Learned estimates of DFT results (not calculations)

ML-r2SCAN+rVV10 run on cesium scandium yttrium sulfide (Cs₄Sc₃YS₈) (space group R3̄m) finished: hole effective mass = 0.86 m₀
ML-r2SCAN+rVV10 run on intermetallic TiTa₆Re₅ (space group P4/mmm) finished: formation energy per atom = -0.46 eV atom⁻¹
ML-r2SCAN run on copper beryllium gallium telluride (CuBe₂GaTe₄) (space group Pmn2₁) finished: high-frequency dielectric constant ε∞ (r2SCAN) = 8.7
ML-r2SCAN run on AgCuHgSiS₄ (space group Pc) finished: electron effective mass = 0.198 m₀
ML-r2SCAN+rVV10 run on Cs₂TiI₂Cl₄(001) (space group I4/mmm) finished: surface formation energy = 0.17 J/m²
ML-r2SCAN+rVV10 run on RbK3Br4 (space group Cmmm) finished: estimated energy band gap = 5.00 eV
ML-r2SCAN+rVV10 run on Sr2ScCr3S8 (space group R-3m) finished: formation energy per atom = -1.58 eV atom⁻¹
ML-HSE06+SOC run on In0.25Ga0.75As0.25Sb0.75/MgS0.4375Te0.5625 on InAs(001) (remark: this method failed a lab check) finished: electron barrier from the first layer into the second layer = 0.95 eV
ML-r2SCAN run on Li₈Nb₅HO₁₃ (space group P2₁) (remark: without LO-TO splitting) finished: ω_max(Γ) = 1188 cm^-1
ML-r2SCAN run on Ag₃Sn/InGaAs₂(001) finished: areal energy density of the interface = 0.62 J/m²
ML-r2SCAN run on non-crystalline Si₀.₅₆Mg₀.₂₃La₀.₂₁OxNy (N/(N+O) = 0.06) (remark: a learned potential made the glass) finished: estimated electronic gap counting tail states = 3.91 eV
ML-r2SCAN+rVV10 with HSE06 band edges run on yttrium silver telluride (YAgTe₂) (space group P4̄2₁m), Ni dopant on a Te site (Ni_Te) (remark: further charges may be stable) finished: charge-state transition level (0/1−) referenced to the VBM = 0.62 eV
ML-HSE06+SOC run on GaAs0.6875Sb0.3125/In0.75Ga0.25As0.8125P0.1875 on InP(110) (remark: this method failed a lab check) finished: electron barrier from the first layer into the second layer = -0.22 eV
ML-r2SCAN run on YSc4V2Fe2As9 (space group I4/m) finished: estimated energy band gap = 0.00 eV
ML-r2SCAN run on V2GaB (space group P63/mmc), (10-11) surface finished: WF = 4.36 eV
an ML model of a dielectric-dependent hybrid+SOC run on β-Ga2O3/β-In0.5Ga1.5O3 on β-AlIn0.25Ga0.75O3(010) (remark: this method failed a lab check) finished: hole barrier from the first layer into the second layer = -0.08 eV
ML-r2SCAN run on CaPdBRh (space group P4/nmm), neutral B vacancy defect (Vac_B), B-rich finished: E_form = 1.61 eV
ML-r2SCAN run on NaSiB3 (space group R-3m), (01-15) surface finished: valence band maximum below the vacuum level = 3.89 eV
ML-r2SCAN run on Sc₂Se₃ (scandium(III) selenide) (space group P1̄), neutral Se vacancy defect (Vac_Se), Se-rich finished: E_form = 3.87 eV
ML-r2SCAN run on LaFeZnAl2 (space group P4/mmm) (remark: without LO-TO splitting) finished: ω_max(Γ) = 388 cm^-1
ML-r2SCAN+rVV10 run on Rh₂OIn(110) (space group Fm3̄m) finished: WF = 4.70 eV
ML-r2SCAN run on intermetallic BaAu₉Bi₂ (space group R3̄m) finished: ħω_p = 3.46 eV
ML-r2SCAN run on TaAl₂₁B₁₄Rh₁₄ (space group C222) finished: bulk modulus K = 202 GPa
ML-r2SCAN+rVV10 with HSE06 band edges run on cubic SiC₂N₄(111) on a tetragonal MgF₂(100) substrate finished: hole barrier from the film into the substrate = 4.22 eV
ML-r2SCAN+rVV10 run on TaN(100)/1L-PbI₂ finished: work per unit area to rigidly separate the interface = 1.66 J/m²
ML-HSE06 with spin-orbit coupling where it matters, averaged at 300 K, over all directions run on lithium lanthanum arsenide (Li₆LaAs₃) (space group R3m) finished: avg. mh* at the HSE06 level = 0.48 m₀
ML-r2SCAN run on strontium calcium zirconium sulfide (SrCaZrS₄) (space group P2/m) finished: shear modulus μ = 32.6 GPa
ML-r2SCAN run on Cu (space group Fm-3m), dilute Sb solute finished: solution energy relative to the elemental solute = 0.85 eV
ML-r2SCAN+rVV10 run on hexagonal AlN(101̄0) grown on cubic antiperovskite Ca₃PN(100) (remark: this method failed a lab check) finished: separation work = 1.86 J/m²
ML-r2SCAN+rVV10 with HSE06 band edges run on tungsten molybdenum selenide (W₂MoSe₆) (space group P6̄m2), Nb dopant on a W site (Nb_W) (remark: further charges may be stable) finished: charge-state transition level (0/1−) referenced to the VBM = 0.11 eV
ML-r2SCAN run on palladium indium germanide (Pd₂InGe₃) (space group P4̄m2) finished: ħω_p = 5.83 eV
ML-r2SCAN run on ZnGa4As4S (space group R3m), Ga and Zn on each other's sites, charge: 0 finished: energy cost of swapping two nearby atoms = 0.32 eV